Learned estimates of DFT results for possibly hypothetical materials:

formula & space group & method & result \\
\hline
SmWN3 & Pna21 & ML-HSE06 & ion-clamped dielectric constant 9.9 \\
LiMg$_4$Al$_2$AgTe$_8$ & I$\bar{4}$2m & ML-r2SCAN & electronic contribution to the dielectric constant from r2SCAN 5.66 \\
KSmO2 & R-3m & ML-HSE06 & ion-clamped dielectric constant 3.31 \\
magnesium gallium oxide & I$\bar{4}$2d & ML-r2SCAN and HSE06 & ion-clamped dielectric constant 3.03 \\
Rb$_2$Na$_5$Ti$_3$Mn$_3$O$_{20}$ & P4$_3$22 & ML-HSE06, on the structure from r2SCAN & ion-clamped dielectric constant 3.89 \\
gallium orthovanadate & P3$_1$21 & ML-r2SCAN & ion-clamped dielectric constant 3.11 \\
lutetium orthotantalate & I4$_1$/a & ML-r2SCAN & electronic contribution to the dielectric constant from r2SCAN 4.38 \\
SmNdW$_2$N$_6$ & Pc & ML-r2SCANh & ion-clamped dielectric constant 10.0 \\